A fitted model's guesses.

[ML-r2SCAN+rVV10] K6SrCl8 (space group R-3): hole mass = 11.1 m_e
[ML-r2SCAN+rVV10 with HSE06 band edges] P4/nmm BiOBr(001) on I4/mmm K2HgO2(001): valence offset (film less substrate) = -2.66 eV
[ML-DFT (r2SCAN)] rhombohedral MgBeSi2N4 (space group R32): bulk modulus = 209 GPa
[ML-hybrid DFT (HSE06)] triclinic KNaTlTaO5 (space group P1): electronic permittivity = 3.65